# ML estimates for real and hypothetical materials (not calculations)

With ML-r2SCAN, we obtain for amorphous SiO2/HfO2 with an oxide layer of Bi, at 3.6×10¹⁴ cations/cm² (remark: a learned potential made the glass; this method failed a lab check; the HfO2 is largely crystalline) a threshold shift of -0.719 V.
Calculations on an amorphous SiO₂/HfO₂ stack with an oxide layer whose cations are 50% dysprosium and 50% germanium with ML-r2SCAN (remark: a learned potential made the glass; this method failed a lab check; the HfO2 is largely crystalline) yield a threshold shift of -0.199 V.
Calculations on an amorphous SiO₂/HfO₂ stack with an oxide layer whose cations are 75% magnesium and 25% tantalum with ML-r2SCAN (remark: a learned potential made the glass; this method failed a lab check; the HfO2 is largely crystalline) yield a threshold shift of -0.256 V.
Calculations on an amorphous SiO₂/HfO₂ stack with an oxide layer whose cations are 50% barium and 50% titanium with ML-r2SCAN (remark: a learned potential made the glass; this method failed a lab check; the HfO2 is largely crystalline) yield a threshold shift of -0.776 V.
Calculations on an amorphous SiO₂/HfO₂ stack with an oxide layer whose cations are 75% bismuth and 25% dysprosium with ML-r2SCAN (remark: a learned potential made the glass; this method failed a lab check; the HfO2 is largely crystalline) yield a threshold shift of -0.648 V.
With ML-r2SCAN, we obtain for an amorphous SiO₂/HfO₂ stack with an oxide layer whose cations are 50% bismuth and 50% magnesium (remark: a learned potential made the glass; this method failed a lab check; the HfO2 is largely crystalline) a threshold shift of -0.590 V.
With ML-r2SCAN, we obtain for SiO₂/HfO₂ (amorphous, oxide dipole layer with Ce/Cs = 50/50, Ce + Cs dose: 3.6×10¹⁴ atoms/cm²) (remark: a learned potential made the glass; this method failed a lab check; the HfO2 is largely crystalline) a threshold shift of -1.010 V.
Calculations on an amorphous SiO₂/HfO₂ stack with an oxide layer whose cations are 75% indium and 25% gadolinium with ML-r2SCAN (remark: a learned potential made the glass; this method failed a lab check; the HfO2 is largely crystalline) yield a threshold shift of -0.222 V.
Calculations on an amorphous SiO₂/HfO₂ stack with an oxide layer whose cations are 75% gadolinium and 25% gallium with ML-r2SCAN (remark: a learned potential made the glass; this method failed a lab check; the HfO2 is largely crystalline) yield a threshold shift of -0.345 V.
With ML-r2SCAN, we obtain for an amorphous SiO₂/HfO₂ stack with an oxide layer whose cations are 75% gallium and 25% scandium (remark: a learned potential made the glass; this method failed a lab check; the HfO2 is largely crystalline) a threshold shift of 0.048 V.
Calculations on amorphous SiO2/HfO2 with an oxide layer of 50% V and 50% Y, at 3.6×10¹⁴ cations/cm² with ML-r2SCAN (remark: a learned potential made the glass; this method failed a lab check; the HfO2 is largely crystalline) yield a threshold shift of -0.237 V.
Calculations on an amorphous SiO₂/HfO₂ stack with an oxide layer whose cations are 75% tantalum and 25% protactinium with ML-r2SCAN (remark: a learned potential made the glass; this method failed a lab check; the HfO2 is largely crystalline) yield a threshold shift of -0.211 V.